Properties predicted by machine learning for materials that may not exist (not first-principles results)

Within ML-r2SCAN with HSE06 band edges, a hydrogen interstitial in tetragonal CuInSe2 (space group I-42d) (at the chemical potential limit most favorable to the defect) (remark: further charges may be stable) is found to have a formation energy with the Fermi level at midgap of 1.5 eV.
Al0.25Ga0.75As0.125P0.875/Al0.875Ga0.125P on GaAs0.75P0.25(001) was studied in ML-HSE06 + SOC (remark: this method failed a lab check), where its band offset CBM(Al0.875Ga0.125P) − CBM(Al0.25Ga0.75As0.125P0.875) equals -0.3 eV.
Li4Hg2P2S (space group P-3m1) was studied in ML-r2SCAN+D4, where its G-modulus equals 25 GPa.
Within ML-r2SCAN, a (101) slab of tetragonal Mg4Ga2Co2Sn3 (space group P4_222) is found to have an E_vac − E_F of 3.9 eV.
tetragonal molybdenum dioxide (101) deposited on cubic titanium nitride (100) was studied in ML-r2SCAN+rVV10 (remark: this method failed a lab check), where its work per unit area to separate the interface into two free surfaces equals 2.5 J m-2.
Within ML-r2SCAN+rVV10 with HSE06 band edges, a ruthenium(0001) coating on Si-terminated lanthanum oxyorthosilicate (010) is found to have an n-type Schottky barrier height of 2.3 eV.
monoclinic NaTlW2O8 (space group P2/c) was studied in ML-r2SCAN, where its G-modulus equals 33 GPa.
the In0.25Al0.3125Ga0.4375As/In0.875Ga0.125As0.875Sb0.125 heterojunction (substrate: Al0.4375Ga0.5625As0.625Sb0.375(110)) was studied in ML-HSE06 + SOC (remark: this method failed a lab check), where its band offset VBM(In0.25Al0.3125Ga0.4375As) − VBM(In0.875Ga0.125As0.875Sb0.125) equals -0.5 eV.
Within ML-r2SCAN+rVV10, trigonal BaMg2P2(0001) deposited on tetragonal magnesium fluoride (100) (remark: this method failed a lab check) is found to have a work per unit area to separate the interface into two free surfaces of 0.5 J m-2.
tetragonal YSc2Ni3 (space group P4/mmm) was studied in ML-r2SCAN, where its plasma energy equals 5.6 eV.
Within an ML model of a dielectric-dependent hybrid + SOC, the lead metastannate/BiLu0.5Ga0.5O3 heterojunction (substrate: Sr0.5Ca0.5HfO3(001)) (remark: this method failed a lab check) is found to have a band offset VBM(PbSnO3) − VBM(BiGa0.5Lu0.5O3) of -0.3 eV.
a film of tetragonal protactinium(101) on tetragonal germanium dioxide (100) was studied in ML-r2SCAN+rVV10 with HSE06 band edges (remark: this method failed a lab check), where its n-type Schottky barrier height equals -0.2 eV.
Er3Si5 on GaN(10-10) was studied in ML-r2SCAN, where its γ_int equals 0.1 J m-2.
the Hg0.5Zn0.3125Mg0.1875Te/Hg0.125Zn0.375Cd0.5Te heterojunction (substrate: CdTe(001)) was studied in ML-HSE06 + SOC (remark: this method failed a lab check), where its band offset CBM(Hg0.125Zn0.375Cd0.5Te) − CBM(Hg0.5Zn0.3125Mg0.1875Te) equals 0.3 eV.
Within ML-r2SCAN+rVV10, Al4Se (space group I4/m) is found to have a plasma energy of 8.1 eV.
Within ML-r2SCAN+rVV10, monoclinic SbPO2Cl6 (space group P2_1/c) is found to have a m_e* of 2.0 m_0.
Within ML-r2SCAN, trigonal Fe3Cu9Ni2Pt10 (space group P-3m1) is found to have an estimated E_g of 0.0 eV.
Within ML-r2SCAN, the (11-20) surface of Al2Ga (space group P63/mmc) is found to have an E_vac − E_F of 4.2 eV.
a rhodium(100) contact to 1L tin disulfide was studied in ML-r2SCAN+rVV10 with HSE06 band edges (remark: this method failed a lab check), where its n-type Schottky barrier height equals 0.7 eV.
rhombohedral Ba6SbAl(BO3)6 (space group R-3) was studied in ML-r2SCAN+rVV10, where its G-modulus equals 38 GPa.
Within ML-r2SCAN, monoclinic Co3S4 (space group C2/m) is found to have a bulk modulus of 105 GPa.
A hydrogen interstitial in tetragonal Zn2SSe (space group I-42d) (at the chemical potential limit most favorable to the defect) was studied in ML-r2SCAN+rVV10 with HSE06 band edges (remark: further charges may be stable), where its formation energy with the Fermi level at midgap equals 2.0 eV.
Within ML-r2SCAN, NiSn3Se6 (space group P21/m) is found to have a bulk modulus of 30 GPa.
Within ML-r2SCAN+rVV10, monolayer PdS2 on Sb(01-12) is found to have a work per unit area to rigidly separate the interface of 0.4 J m-2.